Rough figures, taken from calculations and perturbed at random

Compound	System	Method	E_bind (N_O¹⁻ + Nb_Hf⁰ → (N_O–Nb_Hf)¹⁻, isolated defects minus complex) [eV]
monoclinic hafnium oxide	complex of a N dopant on an O site and a Nb dopant on a Hf site	approximate HSE06	0.4